ML-r2SCAN+rVV10 with HSE06 band edges predicts that the Al (111)/LaPO₄ (010) interface has an n-SBH of 2.75 eV. ML-r2SCAN+rVV10 with HSE06 band edges gives the TiN (001)/baddeleyite-type ZrO₂ (001) interface an n-SBH of 0.87 eV. ML-r2SCAN+rVV10 with HSE06 band edges gives the Ta (110)/Hf-terminated SrHfO₃ (101) interface an n-SBH of 1.94 eV. ML-r2SCAN+rVV10 with HSE06 band edges gives the Ir (111)/ZnAl₂O₄ (001) interface an n-SBH of 3.15 eV. ML-r2SCAN+rVV10 with HSE06 band edges predicts that the Cu (001)/TiO2-terminated BaTiO₃ (001) interface has an n-SBH of -0.03 eV. ML-r2SCAN+rVV10 with HSE06 band edges predicts that the Ag (111)/rutile-type SiO₂ (100) interface has an n-SBH of 2.09 eV. ML-r2SCAN+rVV10 with HSE06 band edges gives the Pt₃Sn (111)/CaF₂ (110) interface an n-SBH of 4.92 eV. ML-r2SCAN+rVV10 with HSE06 band edges gives the Hf (0001)/α-cristobalite-type SiO₂ (111) interface an n-SBH of 3.68 eV. ML-r2SCAN+rVV10 with HSE06 band edges gives the Cd (0001)/rutile-type SiO₂ (110) interface an n-SBH of 2.51 eV. ML-r2SCAN+rVV10 with HSE06 band edges gives the Pd (111)/Hf-terminated SrHfO₃ (101) interface an n-SBH of 3.32 eV. ML-r2SCAN+rVV10 with HSE06 band edges gives Ta(110) on ZnF2(110) (rutile structure) an n-SBH of 1.39 eV. ML-r2SCAN+rVV10 with HSE06 band edges gives the Ag (111)/LaPO₄ (010) interface an n-SBH of 3.60 eV. ML-r2SCAN+rVV10 with HSE06 band edges gives the Sn (100)/ZrSiO₄ (101) interface an n-SBH of 2.75 eV. ML-r2SCAN+rVV10 with HSE06 band edges gives the Ir (111)/Li₂O (111) interface an n-SBH of 5.47 eV. ML-r2SCAN+rVV10 with HSE06 band edges predicts that the Mo (110)/BeAl₂O₄ (101) interface has an n-SBH of 4.16 eV. ML-r2SCAN+rVV10 with HSE06 band edges gives Zr(0001) on LaGaO3(120) (orthorhombic perovskite structure) an n-SBH of 1.58 eV. ML-r2SCAN+rVV10 with HSE06 band edges predicts that the Mo (110)/baddeleyite-type ZrO₂ (1̄11) interface has an n-SBH of 1.38 eV. ML-r2SCAN+rVV10 with HSE06 band edges gives Au(001) on CaF2(111) (fluorite structure) an n-SBH of 4.62 eV. ML-r2SCAN+rVV10 with HSE06 band edges predicts that the Cu (001)/CaTiO₃ (001) interface has an n-SBH of 0.22 eV. ML-r2SCAN+rVV10 with HSE06 band edges predicts that the La (111)/Zr-terminated SrZrO₃ (010) interface has an n-SBH of 0.67 eV. ML-r2SCAN+rVV10 with HSE06 band edges predicts that the Ir (001)/YTaO₄ (1̄11) interface has an n-SBH of 2.42 eV. ML-r2SCAN+rVV10 with HSE06 band edges gives the Al₃Sc (111)/Sr-terminated SrSnO₃ (010) interface an n-SBH of -0.13 eV. ML-r2SCAN+rVV10 with HSE06 band edges gives the Cu (111)/MgF₂ (101) interface an n-SBH of 3.37 eV. ML-r2SCAN+rVV10 with HSE06 band edges predicts that the Tl (0001)/MgTiO₃ (0001) interface has an n-SBH of 1.63 eV. ML-r2SCAN+rVV10 with HSE06 band edges gives the Sb (0001)/ScPO₄ (100) interface an n-SBH of 2.07 eV. ML-r2SCAN+rVV10 with HSE06 band edges predicts that the Sr (111)/MgO (110) interface has an n-SBH of 2.16 eV. ML-r2SCAN+rVV10 with HSE06 band edges gives the V (110)/Zr-terminated SrZrO₃ (010) interface an n-SBH of 1.21 eV. ML-r2SCAN+rVV10 with HSE06 band edges gives Cr(110) on NaTaO3(010) (orthorhombic perovskite structure) an n-SBH of 0.13 eV. ML-r2SCAN+rVV10 with HSE06 band edges predicts that Re(0001) on SiO2(110) (rutile structure) has an n-SBH of 3.70 eV. ML-r2SCAN+rVV10 with HSE06 band edges predicts that the Zn (0001)/NaF (110) interface has an n-SBH of 3.15 eV. ML-r2SCAN+rVV10 with HSE06 band edges gives the Pt (111)/CuAlO₂ (011̄2) interface an n-SBH of 2.21 eV. ML-r2SCAN+rVV10 with HSE06 band edges gives Cd(0001) on BaO-ended BaZrO3(001) (cubic perovskite structure) an n-SBH of 1.84 eV.